Machine-learning estimates (not calculations)

When the interface of BiLu0.25Al0.75O3 with AgNbO3, coherently strained to (001)-oriented YInO3 is calculated with an ML model of a dielectric-dependent hybrid + SOC (remark: this method failed a lab check), the electron barrier from the first layer into the second is -0.62 eV.
We ran an ML model of a dielectric-dependent hybrid + SOC on the interface of β-Ga1.75Al0.25O3 with β-Al0.25In0.5Ga1.25O3, coherently strained to (010)-oriented β-AlIn0.5Ga0.5O3 (remark: this method failed a lab check) and found that its hole barrier from the first layer into the second is -0.07 eV.
When a C40H32N2O4(0 1 0) slab [No. 2] is calculated with ML-r2SCAN+rVV10, the surface energy is 0.11 J/m².
When Ca vacancy (V(Ca)) diffusion in calcium oxide [No. 143] (ion charge: 2, path: the easiest) is calculated with ML-r2SCAN on a learned potential's paths, the migration barrier is 1.18 eV.
We ran ML-r²SCAN on the NbGa3/Si(111) interface, with segregated Zn and found that its interface energy is 1.07 J/m².
When SrMnZnGa2MoO10 [No. 120] is calculated with ML-r2SCAN+U, the estimated band gap is 1.69 eV.
When Y4Hf3O12 [No. 2] is calculated with ML-r²SCAN, the mean lattice thermal conductivity with one isotope of each element at 300 K by the Boltzmann equation in r2SCAN is 6.3 W/(m K).
When the ScNiSi/GaSb(001) interface is calculated with ML-r²SCAN, the interface energy is 0.57 J/m².
We ran ML-r2SCAN+rVV10 on amorphous Ta18Zr12Se70 (remark: a learned potential made the glass) and found that its density is 6.24 g/cm³.
When a Sc5In2(2 1 1) slab [No. 123] is calculated with ML-RPBE, the adsorption energy of OH by RPBE is -2.55 eV.
We ran ML-r2SCAN with HSE06's shift on amorphous (TiO2)0.71(SiO2)0.17(WO3)0.12 (remark: a learned potential made the glass; this method failed a lab check) and found that its estimated Tauc gap is 4.09 eV.
When Pd2Ag3 [F-43m] is calculated with ML-r2SCAN+rVV10, the bulk modulus is 141 GPa.